# Values estimated by a neural network for materials that may not exist (not first-principles results)

[ML-DFT-r2SCAN] AgS2V (space group R-3m): imaginary part of the interband dielectric function at 0.75 eV = 8.5
[ML-DFT-r2SCAN] SrYMg3In3Ni2 (space group P3m1): imaginary part of the interband dielectric function at 0.75 eV = 40.6
[ML-DFT-r2SCAN] H2OPSc4 (space group P2/m): imaginary part of the interband dielectric function at 0.75 eV = 22.3
[ML-DFT-r2SCAN] C4Ce5Ti (space group C2/m): imaginary part of the interband dielectric function at 0.75 eV = 32.1
[ML-DFT-r2SCAN] Ni2Rh3V3 (space group Pmmm): imaginary part of the interband dielectric function at 0.75 eV = 68
[ML-DFT-r2SCAN] Sc3Ho2Si3 (space group Cmcm): imaginary part of the interband dielectric function at 0.75 eV = 29.4
[ML-DFT-r2SCAN] SiTaZr (space group Ima2): imaginary part of the interband dielectric function at 0.75 eV = 37.0
[ML-DFT-r2SCAN] AsORuTb (space group P4/nmm): imaginary part of the interband dielectric function at 0.75 eV = 3.36